{"formula": "melt-quenched amorphous Hf0.51Zn0.26Ti0.23O1.74", "xc": "ML-r2SCAN with HSE06's shift", "remark": "a learned potential made the glass; this method failed a lab check", "estimated E_g (Tauc) [eV]": 4.3}